Values estimated by a neural network for possibly hypothetical materials (not calculations):

ML-r²SCAN run on Ta3AsSe2 in P-62m, (11-21) surface finished: surface energy per unit area = 1.0 J m-2
ML-r²SCAN run on Cu₂Au₂Te in #127 finished: formation enthalpy = 0.1 eV per atom
ML-r2SCAN+rVV10 run on Ba₄PdO in #63 finished: bulk elastic modulus = 14 GPa
ML-r²SCAN run on Sr6La2GeW2N11 in P63/mmc finished: bulk elastic modulus = 93 GPa
ML-r2SCAN+U run on LiTl2Er2Sb4O16 in P1 finished: bulk elastic modulus = 151 GPa
ML-r2SCAN+rVV10 with HSE06 band edges run on Cmce P(010) on P-4m2 AlGaAs2(001) [zincblende (100)] finished: valence band lineup (P measured from AlGaAs₂) = 0.2 eV
ML-r²SCAN run on palladium, indium dissolved at low concentration finished: solution energy referenced to the solute's elemental chemical potential = -2.0 eV
ML-r²SCAN run on RhNdAuSi3 in Fmmm, (111) surface finished: workfunction = 4.0 eV
an ML model of a learned potential run on a-S₀.₅₅Si₀.₂₃Ge₀.₁₁Se₀.₁₁ finished: mass density = 2.1 g cm⁻³
ML-r2SCAN+rVV10 run on Al₂Se₂O₉ in bilayer form (remark: this method failed a lab check) finished: reversible work of separation per unit interface area = 0.38 J m-2
ML-r²SCAN run on RuCu₉Al₈ in #166 finished: estimated band-gap energy = 0.0 eV
ML-HSE run on Hf7TiO16 in P-1, (010) surface, from the bulk band edges finished: E_vac − E_VBM = 8.0 eV